Output of a DFT surrogate for known or invented materials (not simulated directly)

* Mn9Ga3Ag2SbAu (space group R3m, No. 160): ML-r2SCAN plasma frequency 2.49 eV
* ordered Zn3Mo1.5W0.5O9 (space group P21/m, No. 11): ML-r2SCAN+U and HSE06 static dielectric constant 9.8